Output of a DFT surrogate for known or invented materials

- RbSrSbH6 (P312): ML-r²SCAN shifted to the HSE06 gap + SOC α_direct at λ = 589 nm 0.0 per μm
- C8H18O12U (P-1): ML-r²SCAN+rVV10 shifted to the HSE06 gap α_direct at λ = 589 nm 0.0 per μm